This document contains no calculations or measurements, only machine-learned estimates of what each named method would give. Some random noise has been added.

Entry for a single Fe interstitial at the buried interface of Er3Si5 (AlB2 type with ordered vacancies)-covered Si(110) (remark: an idealized interface): estimated r2SCAN interface segregation energy = -2.3 eV.
The table lists the estimated HSE06 pairing energy (isolated neutral defects minus neutral pair, positive if bound) for interstitial Al and Ru at an interstitial site on neighbouring sites in 4H-SiC as 1.0 eV.
If you need the binding energy (cost of moving the two defects far apart, all species neutral) for the Pt_i defect directly beside an interstitial Au atom in La2O3, estimated HSE06 gives 3.90 eV.
Note on the interface between In(101) and Ta2O5(111) (B-type pentoxide structure) containing S at an areal density of 9.0 nm^-2 (remark: not checked against measurements): separation energy per unit area (after relaxation, impurity kept on the side that minimizes the energy) with estimated r2SCAN is 0.05 J/m2.
Using estimated r2SCAN, we find that the interfacial dopant segregation energy for Bi at a site normally held by Si located at the Si(110)/SrGe boundary (remark: an idealized interface) is -2.0 eV.
